Surrogate-model predictions

surrogate HSE06 gives the C_Ge-Cl_Ge pair in germanium a neutral binding energy of 0.91 eV.
ML-predicted HSE06 gives the Ni_Hf-Si_O pair in monoclinic HfO2 (space group P21/c) a stabilization energy of the pair in Ni_Hf(-1) + Si_O(+6) → Ni_Hf–Si_O(+5) of 3.03 eV.
surrogate HSE06 gives the N_i defect immediately neighbouring the Ge-on-Si substitution in α-quartz SiO2 a complex binding energy, Ge_Si(0) + N_i(-1) → Ge_Si–N_i(-1) of 0.33 eV.
estimated HSE06 gives the As_N-Sn_Al pair in w-AlN a binding energy (positive if they attract) (As_N(+2) + Sn_Al(+1) → As_N–Sn_Al(+3)) of -0.9 eV.